Estimates, from a fitted model

# ML-estimated thermal conductivity κ [W/mK]; ML-estimated melting point [K]; ML-estimated Debye temperature θ_D [K]
Ag2 Si1 Te3 | 0.41 859 152
Rh1 Si2 (Pnnm) | 35 1525 419
Ag1 I6 In1 K2 (Fm3̄m) | 0.35 661 113
Pt₀.₉₉₅S₀.₀₀₅ | 60 1974 233
Sc₀.₈Yb₁.₂Si₂O₇ | 4.4 2172 543
Ag1 S2 V1 | 0.9 1402 251
O6 Rb2 Ti1 W1 (R3) | 1.8 1444 321
Al1 Li1 O8 Se2 | 3.2 872 421
Ge2PtPb2S6 | 0.74 1084 208
Cr1 Cu3 Te4 | 4.5 1001 190
Ca0.5Sr1.5RuO4 | 2.2 1840 405
Bi6 Cu3 O1 S10 | 0.58 967 199
Zr₀.₈₃Se₀.₁₇CoSb | 7.1 1753 379
I9 In1 Sb2 | 0.33 497 109
Eu₀.₉Sr₀.₁Cu₁.₇₆As₂ | 7.4 1330 236
Cu3AsSe3 | 0.70 827 175
As1 O6 | 3.5 344 244
Ce3 Ga5 O12 | 4.1 1972 466
Ag9 Rb1 Te5 | 0.20 1090 138
Ni1 Rh1 Sb1 | 24 1414 297
K3 Na3 Se8 V2 | 0.78 886 162
Ca2 In1 O8 Os1 | 2.5 1349 377
La2 Si1 | 4.6 1659 224
LiY0.8Lu0.2F4 | 4.5 1109 409
Ag2 Cl3 Rb1 | 0.27 621 141
AgCl₀.₉₄Br₀.₀₆ | 0.64 702 156
Ge₀.₀₈Zr₀.₉₂Se₀.₉ | 2.9 2103 333
Gd₁.₈₅Sm₀.₁₅Hf₂O₇ | 1.6 2554 458
O₀.₁₅B₀.₈₅ | 90 2400 1381
BeSiAs2 | 63 1697 457
K2Cd3SO7 | 1.7 1193 294
Ga4 S3 | 2.0 1032 308